# Neural-network predictions for possibly hypothetical materials

| Crystal | Space group | Functional | Average sound speed v_avg [km s⁻¹] |
|---|---|---|---|
| ScPSe4 | P-1 | ML-r²SCAN+rVV10 | 1.9 |
| Ti5AgGa4 | P4/mmm | ML-r2SCAN | 3.6 |
| Sc2Pd2Al | Immm | ML-r2SCAN | 2.7 |
| VGa | Pm-3m | ML-r2SCAN | 3.3 |